Surrogate-model predictions

Calculations on a pair made of a chlorine interstitial defect and a substitutional sulfur impurity at the phosphorus site in GaP (gallium phosphide) with ML-HSE06 (remark: shallow levels aren't counted) yield a (2+/0) thermodynamic transition level above the valence band edge of 0.66 eV.
With ML-predicted HSE06, we obtain for nitrogen diffusing interstitially in CdTe (cadmium telluride) (net charge 0) a migration barrier of 0.87 eV.
Calculations on a pair made of a hydrogen interstitial defect and a substitutional zirconium impurity at the magnesium site in MgO (magnesium oxide) with estimated HSE06 (remark: shallow levels aren't counted) yield a (+/0) thermodynamic transition level above the valence band edge of 5.47 eV.
With ML-HSE06, we obtain for a pair made of a copper interstitial defect and a copper interstitial defect in GaN (gallium nitride) an E_bind (positive = bound) for E_F at the CBM of 1.24 eV.
With ML-HSE06, we obtain for Ag on Si's site next to interstitial H in α-quartz SiO2 in P3221 an E_bind (positive = bound) for (Ag_Si-H_i)[4-] formed from Ag_Si[3-] + H_i[-] of -1.21 eV.
With surrogate HSE06, we obtain for a pair made of a substitutional sulfur impurity at the oxygen site and a substitutional fluorine impurity at the oxygen site in hexagonal La2O3 (remark: shallow levels aren't counted) a (3+/+) thermodynamic transition level above the valence band edge of 1.9 eV.
With ML-HSE06, we obtain for a pair made of a cobalt interstitial defect and a substitutional tungsten impurity at the scandium site in cubic Sc2O3 an E_bind (positive = bound) for (W_Sc-Co_i)[-] formed from W_Sc[-] + Co_i[0] of 1.27 eV.
With ML-predicted HSE06, we obtain for a pair made of a substitutional tin impurity at the molybdenum site and a substitutional oxygen impurity at the sulfur site in molybdenite (MoS2) in P6_3/mmc, no. 194 (remark: shallow levels aren't counted) a (-/2-) thermodynamic transition level above the valence band edge of 0.66 eV.